Surrogate-model predictions

ML-estimated HSE06 predicts that Sn on Ga's site next to interstitial Na in wurtzite GaN (space group P63mc) has a defect-pair binding energy for Sn_Ga(+1) + Na_i(+1) + 2 e⁻ → Sn_Ga–Na_i(0) of -0.21 eV.

estimated HSE06 gives an Al_C substitution paired with aluminum substituting for silicon in 4H-SiC (space group P63mc) a binding energy of the pair in charge state +1 of 1.54 eV.

ML-estimated HSE06 predicts that the Nb_Si-V_Si complex in α-quartz SiO2 has a charge-conserving binding energy for Nb_Si(0) + v_Si(-4) → Nb_Si–v_Si(-4) of 1.85 eV.

ML-predicted HSE06 predicts that Ta occupying one Hf site as a nearest neighbour of the As_Hf substitutional defect in monoclinic HfO2 (space group P21/c) has a complex binding energy with E_F at the host's own trapped hole's level of 0.03 eV.

surrogate HSE06 gives interstitial Cr next to interstitial O in β-Ga2O3 a binding energy for Cr_i(+1) + O_i(0) → Cr_i–O_i(+1) of 1.38 eV.

ML-HSE06 gives an interstitial N atom with La at a site normally held by Al as its nearest neighbour in wurtzite AlN a binding energy (positive if they attract) (between neutral defects) of 0.46 eV.

ML-estimated HSE06 gives the In_Ga-Na_Ga complex in zinc-blende GaAs (space group F-43m) a pair binding energy at total charge -2 of -0.05 eV.

ML-HSE06 gives Sc on Si's site next to interstitial Cr in diamond cubic Si (space group Fd-3m) a binding energy for E_F pinned at the conduction band's bottom of 0.85 eV.

estimated HSE06 predicts that a single Co interstitial next to a single B atom replacing Al in α-Al2O3 (space group R-3c) has a binding energy (positive if they attract) (between neutral defects) of 1.67 eV.

ML-estimated HSE06 predicts that Ag substituting for Zr paired with a Mn_i interstitial in monoclinic ZrO2 has a fixed-charge binding energy for Ag_Zr(0) + Mn_i(+4) → Ag_Zr–Mn_i(+4) of 0.84 eV.